Predictions of a model fitted to DFT for known or invented materials

With ML-DFT-PBEsol, we obtain for the (131) surface of InFe2AlO6 (C2/m) an E_vac − E_VBM of 5.83 eV.
Calculations on Hg3Ga2S6 (#5) with ML-r2SCAN+U and PBEsol+U yield a static dielectric constant κ of 16.1.
Calculations on Cu(111) bonded to Si3N4(10−10) (β-silicon nitride structure) with ML-r2SCAN+rVV10 (remark: this method failed a lab check) yield an interfacial work of separation of 1.94 J m-2.
With ML-DFT-r2SCAN, we obtain for Sc3Lu5 (#63) a plasma frequency of 2.23 eV.
Calculations on amorphous Si61Sr33P6 oxide with ML-r2SCAN with HSE06's shift (remark: a learned potential made the glass; this method failed a lab check) yield an estimated Tauc band gap of 6.41 eV.
With ML-r2SCAN+rVV10 with HSE06 band edges, we obtain for I4/mmm PbF4(001) on F-43m BAs(110), fit 3 an E_v(PbF4) - E_v(BAs) of -3.22 eV.
Calculations on the La15Zn5S2O3(111) surface (#221) with ML-r2SCAN+rVV10 yield a vacuum work function of 3.12 eV.
Calculations on Ag(111) bonded to Si2N2O(010) (sinoite structure) with ML-r2SCAN+rVV10 (remark: this method failed a lab check) yield an interfacial work of separation of 1.21 J m-2.
Calculations on gold replacing bismuth (Au_Bi) in alpha-dibismuth trimolybdenum dodecaoxide with an ML model of the study of a defect (r2SCAN, against HSE06's band edges) (remark: further charges may be stable) yield a defect formation energy for a midgap Fermi level, minimized over the allowed atomic chemical potentials of 2.24 eV.
Calculations on the CrRh5Cu2(001) surface (#139) with ML-DFT-r2SCAN yield a vacuum work function of 4.61 eV.
Calculations on Ga(010) on SnO(001) (litharge structure) with ML-r2SCAN+rVV10 (remark: this method failed a lab check) yield an interfacial work of separation of 0.79 J m-2.
Calculations on a crystalline Ta3ZrN4 gate electrode on HfO2 with ML-DFT-r2SCAN (remark: a learned potential made the glass) yield a work per unit area to separate the interface without relaxation of 1.16 J m-2.